A fitted model's guesses for possibly hypothetical materials:

compound & space group & case & theory & result \\
\hline
NaSi$_{2}$VO$_{6}$ pyroxene(100) surface & - & from the bulk band edges & ML-r²SCAN+U & ionization potential (IP) 3.88 eV \\
Ra$_{2}$As(0001) surface & P$\bar{3}$m1 & - & ML-DFT (PBEsol) & surface energy γ 0.21 J/m^2 \\